formula, space group, case, theory, remark, result
Ti3W2O12, Pbcn, at 300 K, ML-r2SCAN meta-GGA, -, lattice thermal conductivity κl in the absence of isotopic disorder 1.97 W/m·K
CaPd₂Ga₅(102), Immm, -, ML-r2SCAN meta-GGA, -, r²SCAN ΔE_ads(F) -1.72 eV
a-ZrO₂ with a CoRh overlayer, -, -, ML-r2SCAN meta-GGA, a learned potential made the glass, rigid work of separation 1.84 J/m^2
CaY₂Al₂Zn₄Te₅S₆, P2₁/c, -, ML-r2SCAN and r2SCAN+rVV10, -, ε∞ 6.30
Y₂TiS₅(001), Pnma, from the bulk band edges, ML-r2SCAN+rVV10, -, ionization energy 6.24 eV
CoGaAl2, P-3, -, ML-r2SCAN meta-GGA, -, E_form -0.29 eV/atom
Ag₅ZnAl₆, C2/m, -, ML-r2SCAN meta-GGA, -, intrinsic resistivity at 300 K 7.5 uOhm cm
MoO₃(100) (molybdite type) covered by Pd(111), -, -, ML-r2SCAN+rVV10 with HSE06 band edges, -, n-type Schottky barrier height 0.40 eV
Mo₂N(100) (anti-anatase type) covered by NiAl(110), -, -, ML-r2SCAN+rVV10, this method failed a lab check, work of separation W_sep 3.09 J/m^2
C(110) (diamond structure) covered by Pb(001), -, -, ML-r2SCAN+rVV10 with HSE06 band edges, -, n-type Schottky barrier height 4.09 eV
CsCO₂F, P2₁/m, -, ML-r2SCAN meta-GGA, -, effective mass of holes 15.7 m_e
K₃AgMo₂O₈, P3m1, -, ML-r2SCAN meta-GGA, -, static dielectric constant ε0 9.0
RbHf₄Zr₂N₇, R3̄m, -, ML-r2SCAN meta-GGA, -, B0 192 GPa
Nb₂Ru₅AlB₂, P4/mbm, "vacancy-mediated B self-diffusion, path: the easiest", ML-r2SCAN on a learned potential's paths, -, Em 3.23 eV
Rb₂USe₃S, Immm, -, ML-GW (G0W0 from r2SCAN), -, predicted E_gap 1.15 eV
Y(101̄0)–MoSSe monolayer (Se side down) interface, -, -, ML-r2SCAN+rVV10 with HSE06 band edges, this method failed a lab check, n-type Schottky barrier height 0.72 eV
Ba₄As₃, I4̄3d, -, ML-HSE06 hybrid DFT, -, predicted E_gap 0.00 eV
"cubic Li₃Sb(110) with an orthorhombic Zr₂Se(010) overlayer, fit 2", -, -, ML-r2SCAN+rVV10 with HSE06 band edges, this method failed a lab check, n-type Schottky barrier height 0.33 eV
Li₂NdCuOSeS(101), P4/nmm, -, ML-r2SCAN+rVV10, -, surface energy per unit area 0.82 J/m^2
CaYZn₅, P6̄m2, -, ML-r2SCAN meta-GGA, -, Drude plasma frequency 4.53 eV
NaSi2As3, P42/nmc, (112) surface, ML-r2SCAN meta-GGA, -, ionization energy 4.77 eV
a-Zn₀.₄₇Al₀.₂₅Ta₀.₁₇In₀.₁₁O₁.₄₃₅, -, -, ML-r2SCAN+rVV10, a learned potential made the glass, ΔE_form -2.37 eV/atom
W3Sb on amorphous HfO2, -, -, ML-r2SCAN meta-GGA, a learned potential made the glass; this method failed a lab check, gate electrode EWF 4.30 eV
BiAuP₂S₆, R3, -, ML-r2SCAN and PBEsol+U, -, static dielectric constant ε0 19.4